Estimated by a model fitted to DFT

We ran estimated hybrid DFT (HSE06) on vacancy-mediated manganese diffusion on the zinc sublattice in ZnTe (neutral charge state) and found that its migration barrier is 1.51 eV.

We ran ML-hybrid DFT (HSE06) on the complex formed by a substitutional sodium impurity at the gallium site and a nitrogen interstitial (Na_{Ga}–N_{i}) in GaP and found that its E_bind for Fermi energy at the conduction band edge (positive = bound) is -0.58 eV.

When the complex formed by a substitutional boron impurity and a vanadium interstitial in cubic diamond (C) is calculated with estimated hybrid DFT (HSE06), the E_bind for neutral pair from neutral constituents (positive = bound) is 5.25 eV.

We ran estimated hybrid DFT (HSE06) on the complex formed by a substitutional chlorine impurity at the oxygen site and a substitutional magnesium impurity at the beryllium site (ClO–MgBe) in bromellite (BeO) (remark: shallow levels aren't counted) and found that its ε(2+/1+) − Ev is 0.31 eV.

We ran estimated hybrid DFT (HSE06) on the complex formed by a substitutional phosphorus impurity at the aluminum site and a substitutional silicon impurity at the aluminum site (PAl–SiAl) in AlN and found that its E_bind for neutral pair from neutral constituents (positive = bound) is 1.45 eV.

When the complex formed by a substitutional manganese impurity at the gallium site and a substitutional tungsten impurity at the gallium site (MnGa–WGa) in monoclinic Ga2O3 is calculated with ML-predicted hybrid DFT (HSE06) (remark: shallow levels aren't counted), the ε(2+/1+) − Ev is 2.28 eV.

When the complex formed by a substitutional potassium impurity at the gallium site and a vacant gallium site (KGa–VGa) in GaSb is calculated with ML-estimated hybrid DFT (HSE06), the E_bind for neutral pair from neutral constituents (positive = bound) is 1.32 eV.

When S on O's site next to interstitial C in alpha-quartz GeO2 (P3121) is calculated with surrogate hybrid DFT (HSE06), the E_bind for Fermi energy at mid-gap (positive = bound) is 0.48 eV.

We ran surrogate hybrid DFT (HSE06) on the complex formed by a substitutional lanthanum impurity at the indium site and a nitrogen interstitial (La_{In}–N_{i}) in CuAu-I ordered In0.5Ga0.5As (P-4m2, tetragonal) (alloy in an ordered configuration) and found that its E_bind for La_{In}^{0} + N_{i}^{0} -> (La_{In}-N_{i})^{0} (positive = bound) is 0.35 eV.

We ran ML-DFT (r2SCAN) on cobalt hopping between interstitial positions in bixbyite In2O3 (Ia-3, cubic) (1+ charge state) and found that its migration barrier is 0.83 eV.

When the complex formed by a substitutional phosphorus impurity at the oxygen site and a carbon interstitial (P_{O}–C_{i}) in sapphire (Al2O3) is calculated with ML-hybrid DFT (HSE06) (remark: shallow levels aren't counted), the ε(3+/1+) − Ev is 2.88 eV.

We ran surrogate hybrid DFT (HSE06) on O on N's site next to interstitial Cr in wurtzite GaN (P63mc) and found that its E_bind for Fermi energy at mid-gap (positive = bound) is -0.58 eV.